README: all listed values are machine-learned estimates of what the stated method would give and should not be cited as calculations or measurements. Some random noise has been added.

Result for Ti at an interstitial site next to the Zr_i defect in HfSiO4, ML-estimated HSE06 level, neutral-pair binding energy (positive when the pair is more stable than its separate neutral parts): 0.3 eV.
The defect binding energy (pair and separate parts all uncharged, positive means bound) that ML-estimated HSE06 assigns to monolayer MoS2 containing substitutional B on the Mo site and the Be_Mo substitutional defect as nearest neighbours is about 1.4 eV.
We consider the YPd3 (relaxed from COD 1522384)/Ge(001) interface with C at a site normally held by Ge (remark: an idealized interface), for which the ML-estimated r2SCAN interface segregation energy is 0.5 eV.
For the Pt(001)/RuO2(110) (rutile structure) interface after the addition of 8.2 atoms of Zr per square nanometre (remark: this method has passed no lab check, and failed one on pairs that react), we find the ML-estimated r2SCAN+rVV10 relaxed interfacial work of separation to be about 3.0 J/m2.
The value we adopt for the ML-estimated HSE06 neutral binding energy (referenced to the two isolated neutral defects, positive if pairing is favoured) of interstitial Cr paired with Fe at a site normally held by Si at nearest-neighbour distance in SiGe is about 2.4 eV.
The energy of segregation (dopant at the optimal interface site minus dopant in the semiconductor) for a single H interstitial at the V3Pd/Si(110) interface (remark: an idealized interface), according to ML-estimated r2SCAN, is -1.3 eV.
With the ML-estimated r2SCAN functional, the segregation energy (minimum dopant energy over interface sites minus its energy within the semiconductor) for the PtGa2/Si(111) interface with the H interstitial (remark: an idealized interface) works out to about -1.00 eV.
For the Zr2Cu (relaxed from COD 1524981)/Si(111) heterointerface hosting the In_Si substitutional defect (remark: an idealized interface), the ML-estimated r2SCAN dopant segregation energy is -1.18 eV.
Entry for wurtzite GaN with one P atom in place of a host Ga atom sitting right next to a single Al interstitial: ML-estimated HSE06 binding energy (neutral pair relative to its separate neutral parts, positive if bound) = 0.7 eV.
For Cu(111) bonded to WSi2(001) (molybdenum disilicide structure) with 7.3e14 F atoms per square centimetre in between (remark: this method has passed no lab check, and failed one on pairs that react), the ML-estimated r2SCAN+rVV10 interfacial work of separation (both surfaces relaxed, impurity retained by the one that binds it more strongly) is about 0.4 J/m2.
What does ML-estimated HSE06 give for the pair binding energy (energy of the isolated neutral defects minus that of the neutral pair) of a defect pair in SiGe (F-43m) with Sr at a site normally held by Si next to Hf occupying one Ge site? about 2.5 eV.
Evaluating the best-site segregation energy for one Cu atom in an interstitial position in the interfacial region of Sb (arsenic type)/Ge(110) (remark: an idealized interface) with ML-estimated r2SCAN gives -1.4 eV.
ML-estimated r2SCAN predicts the dopant segregation energy (best interface site relative to the semiconductor interior, negative if the interface is preferred) for one Sc atom in an interstitial position at the RuO2 (rutile type)/Si(001) interface (remark: an idealized interface) to be about -3.8 eV.
The ML-estimated r2SCAN value of the segregation energy (negative when the best interface site is more stable than a site inside the semiconductor) for the Ti3Sb (relaxed from COD 1531827)/Si(001) heterointerface hosting the Cu interstitial (remark: an idealized interface) is -1.47 eV.
Using ML-estimated r2SCAN, we find that the segregation energy (dopant energy at the best interface site minus that inside the semiconductor) for an extra B atom between lattice sites at an interface site in the Gd3Si5/Ge(110) stack (remark: an idealized interface) is -3.3 eV.
In the ML-estimated HSE06 description of a complex of the Zr_Si substitutional defect and the Mg_Ge substitutional defect at nearest-neighbour separation in SiGe, ordered as zinc blende (the real alloy is random), the pair dissociation energy (energy needed to split the neutral pair into isolated neutral defects) is 2.2 eV.
Entry for the Pd_Ti substitutional defect as a nearest neighbour of Au at a site normally held by Ti in rutile TiO2: ML-estimated HSE06 binding energy (separated minus paired, all defects neutral) = 0.8 eV.
